{"compound": "amorphous Ge19Te5S76", "method": "ML-DFT-r2SCAN", "remark": "a learned potential made the glass", "static dielectric constant": 6.06}
{"compound": "amorphous Ta28Se36Te36", "method": "ML-DFT-r2SCAN", "remark": "a learned potential made the glass", "static dielectric constant": 19.7}
{"compound": "amorphous N64Hf22Ta14 oxide", "method": "ML-DFT-r2SCAN", "remark": "a learned potential made the glass", "static dielectric constant": 10.6}
{"compound": "amorphous 56.7SnO2·32.2SiO2·11.1B2O3", "method": "ML-DFT-r2SCAN", "remark": "a learned potential made the glass", "static dielectric constant": 8.7}
{"compound": "amorphous 23.2In2O3·38SnO2·17.6Ga2O3·21.1MgO", "method": "ML-DFT-r2SCAN", "remark": "a learned potential made the glass", "static dielectric constant": 14.1}
{"compound": "amorphous Ge23Te17Se35S25", "method": "ML-DFT-r2SCAN", "remark": "a learned potential made the glass", "static dielectric constant": 9.2}
{"compound": "amorphous Zr87La13 oxide", "method": "ML-DFT-r2SCAN", "remark": "a learned potential made the glass", "static dielectric constant": 24.3}
{"compound": "amorphous 81TiO2·19Nb2O5", "method": "ML-DFT-r2SCAN", "remark": "a learned potential made the glass", "static dielectric constant": 29.7}